Surrogate-model predictions

Calculations on the In_Hf-Y_Hf complex in HfZrO4 (Pc) (an ordered alloy) with ML-estimated HSE06 yield a neutral binding energy of 0.79 eV.